Task: estimate the ML-r²SCAN+rVV10 result for CsCrTe2 (space group R3m).
Answer: κ_L (avg., isotopically pure, 300 K, r2SCAN-BTE) 3.05 W/(m·K)

Task: estimate the ML-r²SCAN+rVV10 result for Tl2ZrTe3 (space group P-43m) (at 300 K).
Answer: lattice thermal conductivity κ_pure of isotopically pure material 0.36 W/(m·K)

Task: estimate the ML-r²SCAN+rVV10 result for Ag2NaAsSeS3 (space group C2/c, #15) (evaluated at temperature T = 300 K).
Answer: lattice thermal conductivity κ_pure of isotopically pure material 0.36 W/(m·K)

Task: estimate the ML-r²SCAN result for lithium metathiogermanate (Li2GeS3) (space group P-1, #2) (evaluated at temperature T = 300 K).
Answer: lattice thermal conductivity κ_pure of isotopically pure material 2.42 W/(m·K)